(0001)-oriented SbSnTe3 surface (No. 148) | an ML model of the study of adsorption in HSE06+D4 (starting from r2SCAN+rVV10's structures) | adsorption energy of CO by HSE06+D4 -0.11 eV
(10-1)-oriented Zn12Bi6Au11ReTe6 surface (No. 5) | ML-RPBE | adsorption energy of H by RPBE 0.01 eV
(111)-oriented InCo2FeN surface (No. 42) | an ML model of the study of adsorption in HSE06 (starting from r2SCAN's structures) | adsorption energy of H by HSE06 -0.72 eV
Pd4Cd3 (R-3), (11-26) surface | ML-RPBE | adsorption energy of H by RPBE -0.24 eV
(201)-oriented Zn2ThSb2 surface (No. 62) | ML-RPBE | adsorption energy of C by RPBE 2.85 eV
(111)-oriented Co7Zn surface (No. 225) | ML-BEEF-vdW, on RPBE's structures | adsorption energy of H by BEEF-vdW -0.49 eV
(010)-oriented Cu2Pd2P surface (No. 37) | ML-DFT (r2SCAN) | adsorption energy of COOH by r2SCAN -0.80 eV
(100)-oriented ScP surface (No. 225) | ML-RPBE | adsorption energy of OH by RPBE 0.20 eV
(10-12)-oriented Zr2Se3 surface (No. 163) | ML-RPBE | adsorption energy of OOH by RPBE 2.13 eV
(001)-oriented Al2W surface (No. 69) | ML-DFT (r2SCAN) | adsorption energy of O by r2SCAN -1.39 eV
Zr4CuGe7 (Imm2), (101) surface | ML-DFT (r2SCAN) | adsorption energy of H by r2SCAN -0.40 eV
Mn4V15Pd (P4/mmm), (115) surface | an ML model of the study of adsorption in HSE06 (starting from r2SCAN+rVV10's structures) | adsorption energy of O by HSE06 -2.72 eV